Surrogate-model predictions

Within ML-estimated r2SCAN+rVV10, Sr₂TiO₄(001) with a TaN(101̄0) (P6̄2m) overlayer (remark: this method failed a lab check: work of separation) is found to have a work per unit area to separate the interface into two free surfaces of 1.95 J m-2.
Within ML-estimated r2SCAN+rVV10, Y(0001) on Al-ended Ti2AlN(0001) (211 MAX structure) (remark: this method has passed no lab check, and failed one on pairs that react) is found to have a reversible work per unit area to separate the interface into two free surfaces of 2.78 J m-2.
Within ML-estimated r2SCAN+rVV10, AlN(112̄0) with a Ca₃BiN(110) overlayer is found to have a work per unit area to separate the interface into two free surfaces of 1.29 J m-2.
Within ML-estimated r2SCAN+rVV10, TaSi₂(101̄1) with a TbMg(100) overlayer is found to have a work per unit area to separate the interface into two free surfaces of 3.2 J m-2.
Within ML-estimated r2SCAN+rVV10, LaSeF(101̄2) with a MgMoO₄(110) overlayer is found to have a work per unit area to separate the interface into two free surfaces of 0.77 J m-2.
Within ML-estimated r2SCAN+rVV10, InTaO₄(010) with a PbSb₂O₆(101̄1) overlayer is found to have a work per unit area to separate the interface into two free surfaces of 1.39 J m-2.
NaScO₂(101̄4) with a Nb₄O₅(101) overlayer was studied in ML-estimated r2SCAN+rVV10 (remark: this method failed a lab check: work of separation), where its work per unit area to separate the interface into two free surfaces equals 1.16 J m-2.
Within ML-estimated r2SCAN+rVV10, Fd-3m YNi2(100) on Im-3m Li(110) is found to have a work per unit area to separate the interface into two free surfaces of 1.78 J m-2.
Within ML-estimated r2SCAN+rVV10, CoAl(110) in contact with rock salt-structured HfN(001) (remark: this method has passed no lab check, and failed one on pairs that react) is found to have a reversible work per unit area to separate the interface into two free surfaces of 3.13 J m-2.
Within ML-estimated r2SCAN+rVV10, NiB(010) with a Mo₃B₂(201) overlayer is found to have a work per unit area to separate the interface into two free surfaces of 3.68 J m-2.
TiRu(111) with a PtSn(101̄0) overlayer was studied in ML-estimated r2SCAN+rVV10, where its work per unit area to separate the interface into two free surfaces equals 3.1 J m-2.
Within ML-estimated r2SCAN+rVV10, BaTe₃(100) with a Hf(101̄1) overlayer (remark: this method failed a lab check: work of separation) is found to have a work per unit area to separate the interface into two free surfaces of 2.88 J m-2.
Within ML-estimated r2SCAN+rVV10, Zr(0001) on LiCl(110) (rock salt structure) (remark: this method failed a lab check: a work of adhesion's change between two substrates) is found to have a reversible work per unit area to separate the interface into two free surfaces of 0.86 J m-2.
Os(0001) with a PdTe₂(0001) overlayer was studied in ML-estimated r2SCAN+rVV10, where its work per unit area to separate the interface into two free surfaces equals 2.27 J m-2.
Pm-3m MgAu(110) on P-31c Ti3O(0001) was studied in ML-estimated r2SCAN+rVV10, where its work per unit area to separate the interface into two free surfaces equals 3.05 J m-2.
Within ML-estimated r2SCAN+rVV10, LaBi(100) with a ZrB₂(101̄1) overlayer is found to have a work per unit area to separate the interface into two free surfaces of 2.01 J m-2.
Within ML-estimated r2SCAN+rVV10, In₂O₃(110) with a Lu₂O₃(110) overlayer is found to have a work per unit area to separate the interface into two free surfaces of 2.78 J m-2.
Within ML-estimated r2SCAN+rVV10, Fd-3m LaPt2(100) on P21/c LaTaO4(001) (remark: this method failed a lab check: work of separation) is found to have a work per unit area to separate the interface into two free surfaces of 1.93 J m-2.
Within ML-estimated r2SCAN+rVV10, Be(0001) with a Hf₃Ge₂(111) overlayer is found to have a work per unit area to separate the interface into two free surfaces of 3.04 J m-2.
Within ML-estimated r2SCAN+rVV10, Tm₂O₃(110) with a cubic ZrO₂(110) overlayer is found to have a work per unit area to separate the interface into two free surfaces of 2.92 J m-2.
Within ML-estimated r2SCAN+rVV10, YInO₃(101̄0) with a MnO(100) overlayer is found to have a work per unit area to separate the interface into two free surfaces of 1.48 J m-2.
ZrS(001) with a HoRh(100) overlayer was studied in ML-estimated r2SCAN+rVV10, where its work per unit area to separate the interface into two free surfaces equals 2.04 J m-2.
Within ML-estimated r2SCAN+rVV10, Ba₃As₂O₈(0001) with a NiSi₂(111) overlayer (remark: this method failed a lab check: work of separation) is found to have a work per unit area to separate the interface into two free surfaces of 0.38 J m-2.
I-42d ZnSnP2(110) on Ibam Ba2ZnAs2(010) was studied in ML-estimated r2SCAN+rVV10, where its work per unit area to separate the interface into two free surfaces equals 0.77 J m-2.
Within ML-estimated r2SCAN+rVV10, TiB(001) with a Cr₃C₂(001) overlayer is found to have a work per unit area to separate the interface into two free surfaces of 4.92 J m-2.
Pm-3m RuAl(111) on P21/c Ba2TiO4(001) was studied in ML-estimated r2SCAN+rVV10 (remark: this method failed a lab check: work of separation), where its work per unit area to separate the interface into two free surfaces equals 1.12 J m-2.
Co₂AlSi₂(011̄1) with an Er(101̄1) overlayer was studied in ML-estimated r2SCAN+rVV10, where its work per unit area to separate the interface into two free surfaces equals 3.4 J m-2.
Within ML-estimated r2SCAN+rVV10, Cu₂ZnSiS₄(010) with a CoPt(101) overlayer (remark: this method failed a lab check: work of separation) is found to have a work per unit area to separate the interface into two free surfaces of 1.13 J m-2.
Within ML-estimated r2SCAN+rVV10, BaSnO₃(110) with a Ba₃W₂O₉(011̄2) overlayer is found to have a work per unit area to separate the interface into two free surfaces of 1.15 J m-2.
Within ML-estimated r2SCAN+rVV10, YPt₃(111) with a SrPd₂(111) overlayer is found to have a work per unit area to separate the interface into two free surfaces of 2.89 J m-2.
Within ML-estimated r2SCAN+rVV10, ZrSe₂(0001) with a Pa(110) overlayer (remark: this method failed a lab check: work of separation) is found to have a work per unit area to separate the interface into two free surfaces of 1.93 J m-2.
Al(001) on Si-ended V3Si(111) (A15 structure) was studied in ML-estimated r2SCAN+rVV10 (remark: this method has passed no lab check, and failed one on pairs that react), where its reversible work per unit area to separate the interface into two free surfaces equals 3.15 J m-2.